Estimates, from a fitted model

# ML-estimated unit-cell parameter c [Å]; ML-estimated thermal conductivity [W m⁻¹ K⁻¹]
hexagonal Ca3Zr3AgF20 (space group P6_3/m) | 9.32 1.45
La0.3Pb0.7MnO3 (space group R-3c) | 13.56 2.69
DyNd3(CoP)8 (space group I4/mmm) | 11.13 14.6
tetragonal HoAs2Au (space group P4/nmm) | 9.74 14.1
hexagonal Zn0.99Ga0.01O (space group P6_3mc) | 5.75 31.3
tetragonal CaCoAsO (space group P4/nmm) | 8.74 6.7
tetragonal Ta5Sn2Al (space group I4/mcm) | 5.98 9.8
tetragonal ScYSi (space group P4/nmm) | 10.29 6.9
hexagonal CeSiAu (space group P-62m) | 7.02 2.55
tetragonal Cu0.9O16Rb1.54Ti7.1 (space group I4/m) | 7.26 2.26
hexagonal Lu2GeC (space group P6_3/mmc) | 10.36 16.2
rhombohedral NbSF9 (space group R3) | 9.51 0.94
hexagonal YB2Pd3 (space group P6/mmm) | 4.592 25.1
hexagonal Ba3B2WO9 (space group P6_3/mmc) | 11.64 2.05
PrGe3Cu (space group I4mm) | 11.05 20.5
rhombohedral LiPd2O3 (space group R-3m) | 8.92 8.8
tetragonal Ca3Hf2O7 (space group I4/mmm) | 16.25 2.96
tetragonal ZnCuS2 (space group P-42c) | 8.93 7.7
tetragonal EuFe0.95Nb0.05AsO0.95F0.05 (space group P4/nmm) | 10.81 2.92
tetragonal Zr0.85Ni2Sn2.15 (space group P4_2/mnm) | 6.63 16.8
rhombohedral Y0.99Na2.07Ti0.01Ag0.928Cl6 (space group R-3) | 19.79 0.65
hexagonal LiGe4Tl3 (space group P6_3mc) | 7.36 13.6
tetragonal ErCu2In2 (space group I4/mmm) | 8.73 37.3
tetragonal CaCo1.87As1.85N0.15 (space group I4/mmm) | 11.40 14.6